an ML model of a learned potential predicts that amorphous Mg47Ge38Sr15 oxide has a density ρ of 3.66 g/cc.

an ML model of a learned potential predicts that a-GaAsSbTe (atomic ratio Ga:As:Sb:Te = 11:34:19:36) has a density ρ of 5.49 g/cc.

an ML model of a learned potential gives amorphous Si78Al12Ta10 oxynitride with 36% N a density ρ of 3.28 g/cc.

an ML model of a learned potential predicts that a-La–Mg–Al–O (19.4 at.% La, 16 at.% Mg, 7.8 at.% Al and 56.8 at.% O) has a density ρ of 4.78 g/cc.

an ML model of a learned potential gives amorphous Sb62Mg38 oxide a density ρ of 4.21 g/cc.

an ML model of a learned potential predicts that a-Al–Si–O–N (30.6 at.% Al, 10.2 at.% Si, 45 at.% O and 14.2 at.% N) has a density ρ of 2.88 g/cc.

an ML model of a learned potential predicts that a-SiSbSe (atomic ratio Si:Sb:Se = 14:35:51) has a density ρ of 4.53 g/cc.

an ML model of a learned potential predicts that a-Si–Ta–O (16.7 at.% Si, 14.2 at.% Ta and 69 at.% O) has a density ρ of 4.33 g/cc.

an ML model of a learned potential predicts that a-Si–Sr–Y–O (24.3 at.% Si, 5.8 at.% Sr, 6.2 at.% Y and 63.7 at.% O) has a density ρ of 3.13 g/cc.

an ML model of a learned potential gives amorphous Al36La32Ta27Si5 oxide a density ρ of 5.75 g/cc.

an ML model of a learned potential predicts that amorphous Sb15Ga6Si3Te65Se11 has a density ρ of 5.57 g/cc.

an ML model of a learned potential predicts that a-GeS (atomic ratio Ge:S = 58:42) has a density ρ of 3.79 g/cc.